ML-HSE06+SOC predicts that an In₀.₇₅Ga₀.₂₅As₀.₇₅Sb₀.₂₅/Al₀.₃₇₅In₀.₆₂₅P heterostructure, pseudomorphic on GaAs(110) (remark: this method failed a lab check) has a valence-band offset (first layer minus the second layer) of 1.27 eV.